# ML estimates for real and hypothetical materials (not first-principles results)

We ran ML-r2SCAN meta-GGA on Zr2V3Ni (R-3m, no. 166) and found that its visible light transmission (VLT) through a 10 nm film is 18.9 %.
When Te on S's site in Cu2BaGeTe3S (Cm) (in the growth that favours it most) is calculated with ML-r2SCAN+rVV10 with HSE06 band edges (remark: further charges may be stable), the defect formation energy of the 0 charge state for EF at the valence band edge is 0.05 eV.
We ran ML-r2SCAN+rVV10 on CuVO2 (Pna21, no. 33) and found that its E_coh per atom is 5.39 eV per atom.
When Pd8Al2Te (P4/mmm, no. 123) is calculated with ML-r2SCAN meta-GGA, the worst-axis ρ0λ is 30.5 ×10⁻¹⁶ Ω m².